{"compound": "NaCa₂Al₄(TiO₃)₄(OH)₈Cl", "space_group": "P4/nmm", "method": "ML-r²SCAN+rVV10", "hole effective mass in the ab plane [m0]": 2.34}